compound; theory; remark; n-SBH [eV]
Ta₂Ni(110) contact to Y₂O₃(110); ML-r²SCAN+rVV10 with HSE06 band edges; this method failed a lab check; 1.09
Cu(111) contact to AgAlTe₂(110); ML-r²SCAN+rVV10 with HSE06 band edges; this method failed a lab check; 0.89
P63mc MoN(10-10) on P63mc AlN(10-10), fit 2; ML-r²SCAN+rVV10 with HSE06 band edges; this method failed a lab check; 2.75
MoB₂(10-14) contact to AgBr(100); ML-r²SCAN+rVV10 with HSE06 band edges; this method failed a lab check; 0.84
Nb(111) contact to SrCuAs(0001); ML-r²SCAN+rVV10 with HSE06 band edges; this method failed a lab check; 0.67
Pt(100) contact to MgTa₂O₆(100); ML-r²SCAN+rVV10 with HSE06 band edges; this method failed a lab check; 1.42
Co₂MnSi(110) contact to cubic PbTiO₃(110); ML-r²SCAN+rVV10 with HSE06 band edges; this method failed a lab check; 0.25
PtSe₂(0001) contact to MoO₃(100); ML-r²SCAN+rVV10 with HSE06 band edges; this method failed a lab check; 0.28
Re(0001) contact to KB₃O₅(100) (Pna2₁), lattice match 2; ML-r²SCAN+rVV10 with HSE06 band edges; this method failed a lab check; 2.77
Au(100) contact to AlInP₂(100) [zincblende (110)]; ML-r²SCAN+rVV10 with HSE06 band edges; this method failed a lab check; 1.16
P63/mmc Ti2GaN(0001) on P63mc CdSe(10-10); ML-r²SCAN+rVV10 with HSE06 band edges; this method failed a lab check; -0.14
Sn(100) contact to Cu₂WS₄(001); ML-r²SCAN+rVV10 with HSE06 band edges; this method failed a lab check; 0.47
Au(111) contact to AlF₃(10-11), lattice match 2; ML-r²SCAN+rVV10 with HSE06 band edges; this method failed a lab check; 2.55
Co₂FeAl(100) contact to AlAs(100); ML-r²SCAN+rVV10 with HSE06 band edges; this method failed a lab check; 1.17
PtTe₂(0001) contact to Mg₃P₂(110); ML-r²SCAN+rVV10 with HSE06 band edges; this method failed a lab check; 0.89
Tb(10-10) contact to cubic ZrO₂(111), lattice match 2; ML-r²SCAN+rVV10 with HSE06 band edges; "this method failed a lab check; 4f levels left out"; 0.61